crystal	space group	case	method	result
Ca6Sc4Zn15Ir10Pb15	Cm	(110) surface	ML-BEEF-vdW, on RPBE's structures	adsorption energy ΔE_Cl calculated with the BEEF-vdW functional -1.87 eV
GaTa₃C₂	P6₃/mmc	(0001) facet	ML-RPBE	RPBE adsorption energy of O -2.23 eV